{"compound": "orthorhombic NaLa4CoO8", "space_group": "Cmmm, no. 65", "method": "ML-HSE06", "predicted E_g [eV]": 3.44}
{"compound": "amorphous Fe59P26B15", "method": "ML-r²SCAN", "remark": "a learned potential made the glass; the modulus is about 15% above a fully relaxed glass's", "elastic modulus (E) [GPa]": 163}
{"compound": "P-3m1 La2O2S(0001)/P-3m1 SnS2(0001)", "method": "ML-r2SCAN+rVV10 with HSE06 band edges", "valence-band edge of La2O2S above that of SnS2 [eV]": 1.50}
{"compound": "monoclinic Sr2GaUO6", "space_group": "P21/c, no. 14", "method": "ML-r²SCAN", "remark": "without LO-TO splitting", "highest phonon wavenumber at q = 0 (without LO–TO splitting) [cm^-1]": 740}
{"compound": "single-layer GaSe in contact with Ag(110)", "method": "ML-r2SCAN+rVV10", "unrelaxed interfacial cleavage energy [J m⁻²]": 0.53}
{"compound": "non-crystalline Si0.74Al0.26O0.766N0.736", "method": "ML-r2SCAN with HSE06's shift", "remark": "a learned potential made the glass; this method failed a lab check", "predicted Tauc gap [eV]": 5.21}
{"compound": "trigonal Ta2CH", "space_group": "P3m1, no. 156", "method": "ML-r²SCAN", "intrinsic resistivity at 300 K [μΩ cm]": 12.6}
{"compound": "non-crystalline (ZnO)0.883(P2O5)0.117", "method": "ML-r2SCAN with HSE06's shift", "remark": "a learned potential made the glass; this method failed a lab check", "predicted Tauc gap [eV]": 3.27}
{"compound": "single-layer HfS2 in contact with Ag(110)", "method": "ML-r2SCAN+rVV10 with HSE06 band edges", "remark": "this method failed a lab check", "electron Schottky barrier [eV]": 0.23}
{"compound": "orthorhombic Zn2Re2SiN6", "space_group": "P212121, no. 19", "method": "ML-HSE06", "ion-clamped dielectric constant": 7.78}
{"compound": "monoclinic RbHoBr4", "space_group": "C2/c, no. 15", "method": "ML-r2SCAN+rVV10", "remark": "without LO-TO splitting", "highest phonon wavenumber at q = 0 (without LO–TO splitting) [cm^-1]": 187}
{"compound": "orthorhombic Zn2AuInBa4", "space_group": "Pmn21, no. 31", "method": "ML-HSE06", "predicted E_g [eV]": 0.00}